# Properties predicted by machine learning for real and hypothetical materials (not calculations)

formula & symmetry & theory & effective hole mass [m_0] \\
\hline
K2Ba(SeO4)2 & R-3m & ML-DFT-r2SCAN & 6 \\
MnCo(SeO4)2 & R-3 & ML-r2SCAN+U & 7 \\
Mg4Se3S & P62 & ML-DFT-r2SCAN & 1.8 \\
C16H12F3SbO3 & P-1 & ML-r2SCAN+rVV10 & 9 \\
Mo10H14Cl6Sb4Pb & P-1 & ML-r2SCAN+rVV10 & 5 \\
C18H20N2O14S2 & P-1 & ML-r2SCAN+rVV10 & 9 \\
Ge4As2Te7 & R-3m & ML-DFT-r2SCAN & 0.14 \\
SrV4O9 & P4/n & ML-r2SCAN+U & 16 \\